# Estimates from a network trained on simulations for known or invented materials (not simulated directly)

* TaRh3 (space group No. 221), (211) surface plane: ML-r²SCAN surface energy per unit area 3.0 J/m^2
* Y2CuPdO6 (space group No. 14), (010) surface plane: ML-r2SCAN+rVV10 surface energy per unit area 1.7 J/m^2